Estimates for ideal, clean interfaces

crystal & method & remark & work of separation [J/m²] \\
\hline
P4/nmm ZrS(001) on Pnnm CuSe2(010) & ML-r2SCAN+rVV10 & - & 0.6 \\
Pt2Si(100) [I4/mmm]/Pt(111) [Fm-3m] interface & ML-r2SCAN+rVV10 & - & 3.6 \\
NbAs2(001) [C2/m]/YCu5(11-21) [P6/mmm] interface & ML-r2SCAN+rVV10 & - & 2.9 \\
Pnma PdSi(101) on I4/mcm Ba3TiS5(001) & ML-r2SCAN+rVV10 & this method failed a lab check: work of separation & 0.9 \\
Pt(111) [Fm-3m]/NbB2(10-11) [P6/mmm] interface & ML-r2SCAN+rVV10 & - & 4 \\
LiGa(111) [Fd-3m]/HoTl(110) [Pm-3m] interface & ML-r2SCAN+rVV10 & - & 1.4 \\
Sn(100) [I4_1/amd]/MgCl2(0001) [P-3m1] interface & ML-r2SCAN+rVV10 & this method failed a lab check: work of separation & 0.2 \\
TiAl(101) on HfN(110) & ML-r2SCAN+rVV10 & this method has passed no lab check, and failed one on pairs that react & 3.3 \\
IrGe4(0001) [P3_121]/6H SiC(0001)A interface & ML-r2SCAN+rVV10 & this method failed a lab check: work of separation & 4.3 \\
W(110) on HfSi2(101) & ML-r2SCAN+rVV10 & this method has passed no lab check, and failed one on pairs that react & 3.9 \\
Nb(110) [Im-3m]/HoS(100) [Fm-3m] interface & ML-r2SCAN+rVV10 & - & 2.2 \\
ScTaO4(11-1) [P2/c]/Ba2ZnAs2(010) [Ibam] interface & ML-r2SCAN+rVV10 & - & 0.7 \\
P63/mmc MnAs(10-10) on Pm-3m ScRh3(111) & ML-r2SCAN+rVV10 & - & 2.8 \\
PdHg(110) [P4/mmm]/Cu3Al(001) [Pmmn] interface & ML-r2SCAN+rVV10 & - & 2.3 \\
P-62m Pd2Si(10-10) on C2/m In2Si2O7(010) & ML-r2SCAN+rVV10 & this method failed a lab check: work of separation & 2 \\
TlF(100) [Pbcm]/Bi2TeO5(100) [Aem2] interface & ML-r2SCAN+rVV10 & - & 0.2 \\
Cmcm CaAg(010) on P-3m1 PtTe2(0001) & ML-r2SCAN+rVV10 & - & 1.2 \\
ScVO4(100) [I4_1/amd]/Ge(111) [Fd-3m] interface & ML-r2SCAN+rVV10 & - & 0.8 \\
Pm-3m YPd3(111) on R-3m Y2C(0001) & ML-r2SCAN+rVV10 & - & 2.9 \\
P42/nmc ZrO2(001) on C2/m ZnV2O6(001) & ML-r2SCAN+rVV10 & - & 1.3 \\
Zr3Te(100) [I-4]/YPd3(100) [Pm-3m] interface & ML-r2SCAN+rVV10 & - & 3.4 \\
PtSn2(110) [Fm-3m]/KMgF3(110) [Pm-3m] interface & ML-r2SCAN+rVV10 & this method failed a lab check: work of separation & 0.4 \\
Fm-3m Pt(100) on I41/amd TiO2(112) & ML-r2SCAN+rVV10 & this method failed a lab check: work of separation & 1.2 \\
AgAlSe2(110) [I-42d]/AlAs(110) [F-43m] interface & ML-r2SCAN+rVV10 & - & 0.7 \\